Neural-network predictions for known or invented materials (not simulated directly):

With ML-r2SCAN+rVV10 with HSE06 band edges, we obtain for the Zr3GeO8(101) [I-42m]/Ba3MgNb2O9(01-11) [P-3m1] heterojunction a valence offset (film less substrate) of -0.15 eV.